Surrogate-model predictions

Fe<sub>2</sub>B (211)/MoC (10-11) junction by ML-predicted r2SCAN+rVV10 → interface separation energy 4.03 J/m²
I4/mmm Pt2Si(112) on Cmcm ScGe(111) by ML-predicted r2SCAN+rVV10 → interface separation energy 2.53 J/m²
Ag (100)/W<sub>2</sub>B (101) junction by ML-predicted r2SCAN+rVV10 → interface separation energy 2.92 J/m²
P63/mmc Mg(10-10) on F-43m SiC(110) by ML-predicted r2SCAN+rVV10 (remark: this method failed a lab check: work of separation) → interface separation energy 2.4 J/m²
ThIr<sub>5</sub> (0001)/Na<sub>3</sub>OCl (100) junction by ML-predicted r2SCAN+rVV10 (remark: this method failed a lab check: work of separation) → interface separation energy 1.94 J/m²
HfSi (210)/B<sub>6</sub>O (01-12) junction by ML-predicted r2SCAN+rVV10 (remark: this method failed a lab check: work of separation) → interface separation energy 3.38 J/m²
LaGa<sub>2</sub> (10-11)/c-BN (110) junction by ML-predicted r2SCAN+rVV10 (remark: this method failed a lab check: work of separation) → interface separation energy 1.04 J/m²
Ag<sub>2</sub>SiS<sub>3</sub> (10-1)/SrGa<sub>2</sub>Te<sub>4</sub> (010) junction by ML-predicted r2SCAN+rVV10 → interface separation energy 0.59 J/m²